Approximate values: calculated results with some random noise added.

Using approximate dielectric-dependent hybrid + spin-orbit coupling, we find that the Ev(BaZr₀.₅Sn₀.₅O₃) - Ev(SrZr₀.₇₅Hf₀.₂₅O₃) for the junction between BaZrₓSn₁₋ₓO₃ (x = 0.5) and SrZrₓHf₁₋ₓO₃ (x = 0.75), strained to LaInO₃ (001) is about 0.10 eV.
Approximate HSE06 + spin-orbit coupling Ev(In₀.₁₂₅Al₀.₈₇₅N) - Ev(GaN) for In0.125Al0.875N/GaN on Al0.25Ga0.75N(10−10) (remark: this method failed a lab check: barrier for holes): about -0.3 eV.
The Ev(ZnS₀.₃₇₅Te₀.₆₂₅) - Ev(CdS₀.₇₅Se₀.₂₅) for the junction between ZnS₁₋ₓTeₓ (x = 0.625) and CdS₁₋ₓSeₓ (x = 0.25), strained to InP (001), according to approximate HSE06 + spin-orbit coupling, is about 1.0 eV.
The Ev(In₀.₅₆₂₅Ga₀.₄₃₇₅As) - Ev(In₀.₆₂₅Al₀.₃₇₅As₀.₅₆₂₅P₀.₄₃₇₅) obtained with approximate HSE06 + spin-orbit coupling for the junction between InₓGa₁₋ₓAs (x = 0.5625) and In₀.₆₂₅Al₀.₃₇₅As₀.₅₆₂₅P₀.₄₃₇₅, strained to InP (001) is about 0.55 eV.
System: the junction between In₀.₆₂₅Ga₀.₃₇₅As₀.₁₂₅P₀.₈₇₅ and In₀.₄₃₇₅Al₀.₁₂₅Ga₀.₄₃₇₅As₀.₅P₀.₅, strained to GaAs (001); functional: approximate HSE06 + spin-orbit coupling; Ev(In₀.₆₂₅Ga₀.₃₇₅As₀.₁₂₅P₀.₈₇₅) - Ev(In₀.₄₃₇₅Al₀.₁₂₅Ga₀.₄₃₇₅As₀.₅P₀.₅): about -0.4 eV.
Property: Ev(In₀.₄₃₇₅Al₀.₀₆₂₅Ga₀.₅P) - Ev(In₀.₃₁₂₅Al₀.₆₈₇₅As₀.₁₈₇₅P₀.₈₁₂₅); system: the junction between In₀.₄₃₇₅Al₀.₀₆₂₅Ga₀.₅P and In₀.₃₁₂₅Al₀.₆₈₇₅As₀.₁₈₇₅P₀.₈₁₂₅, strained to GaAs (110); approximate HSE06 + spin-orbit coupling value: 0.00 eV.
Question: For the junction between ZnS₁₋ₓSeₓ (x = 0.875) and AlAs₁₋ₓPₓ (x = 0.625), strained to Zn₀.₃₁₂₅Mg₀.₆₈₇₅S (110), what is the Ev(ZnS₀.₁₂₅Se₀.₈₇₅) - Ev(AlAs₀.₃₇₅P₀.₆₂₅) in approximate HSE06 + spin-orbit coupling? Answer: about -0.2 eV.
Note on the junction between InₓGa₁₋ₓAs (x = 0.625) and InₓGa₁₋ₓP (x = 0.9375), strained to InP (110): Ev(In₀.₆₂₅Ga₀.₃₇₅As) - Ev(In₀.₉₃₇₅Ga₀.₀₆₂₅P) with approximate HSE06 + spin-orbit coupling is about 0.39 eV.
Based on approximate HSE06 + spin-orbit coupling, the Ev(In₀.₈₁₂₅Al₀.₁₈₇₅Sb) - Ev(In₀.₆₈₇₅Al₀.₃₁₂₅As₀.₈₁₂₅Sb₀.₁₈₇₅) for the junction between InₓAl₁₋ₓSb (x = 0.8125) and In₀.₆₈₇₅Al₀.₃₁₂₅As₀.₈₁₂₅Sb₀.₁₈₇₅, strained to InP₀.₄₃₇₅Sb₀.₅₆₂₅ (001) is estimated at 0.62 eV.
Here the Ev(Mg₀.₁₂₅Zn₀.₈₇₅O) - Ev(Mg₀.₁₂₅Cd₀.₁₂₅Zn₀.₇₅O) for the junction between MgₓZn₁₋ₓO (x = 0.125) and Mg₀.₁₂₅Cd₀.₁₂₅Zn₀.₇₅O, strained to ZnO (0001) (remark: this method failed a lab check: barrier for holes) is given by approximate HSE06 + spin-orbit coupling as -0.20 eV.
The table lists the approximate HSE06 + spin-orbit coupling Ev(InSb) - Ev(Cd₀.₆₂₅Mg₀.₃₇₅Te) for InSb/Cd0.625Mg0.375Te on Cd0.625Mg0.375Te(110) as 1.1 eV.
Property: Ev(In₀.₆₈₇₅Al₀.₃₁₂₅As) - Ev(InAs₀.₆₈₇₅P₀.₃₁₂₅); system: the junction between InₓAl₁₋ₓAs (x = 0.6875) and InAs₁₋ₓPₓ (x = 0.3125), strained to InP (001); approximate HSE06 + spin-orbit coupling value: -0.02 eV.
According to approximate HSE06 + spin-orbit coupling, the Ev(In₀.₃₁₂₅Al₀.₆₈₇₅P) - Ev(In₀.₂₅Al₀.₇₅As₀.₇₅P₀.₂₅) for the junction between InₓAl₁₋ₓP (x = 0.3125) and In₀.₂₅Al₀.₇₅As₀.₇₅P₀.₂₅, strained to GaAs (001) equals -0.31 eV.
Note on the junction between InₓAl₁₋ₓP (x = 0.5625) and In₀.₁₂₅Al₀.₅Ga₀.₃₇₅As, strained to AlAs₀.₆₈₇₅P₀.₃₁₂₅ (001): Ev(In₀.₅₆₂₅Al₀.₄₃₇₅P) - Ev(In₀.₁₂₅Al₀.₅Ga₀.₃₇₅As) with approximate HSE06 + spin-orbit coupling is -0.49 eV.
Evaluating the Ev(Al₀.₃₁₂₅Ga₀.₆₈₇₅As) - Ev(In₀.₃₇₅Al₀.₆₂₅As₀.₃₇₅P₀.₆₂₅) for the junction between AlₓGa₁₋ₓAs (x = 0.3125) and In₀.₃₇₅Al₀.₆₂₅As₀.₃₇₅P₀.₆₂₅, strained to GaAs (001) with approximate HSE06 + spin-orbit coupling gives about 0.3 eV.
With approximate HSE06 + spin-orbit coupling, the Ev(MgS₀.₈₇₅Se₀.₁₂₅) - Ev(In₀.₇₅Al₀.₂₅P) for the junction between MgS₁₋ₓSeₓ (x = 0.125) and InₓAl₁₋ₓP (x = 0.75), strained to Ge (110) is about -1.72 eV.
The entry for In0.1875Al0.125Ga0.6875Sb/Al0.375Ga0.625Sb on GaSb(001) records the approximate HSE06 + spin-orbit coupling Ev(In₀.₁₈₇₅Al₀.₁₂₅Ga₀.₆₈₇₅Sb) - Ev(Al₀.₃₇₅Ga₀.₆₂₅Sb) as 0.26 eV.
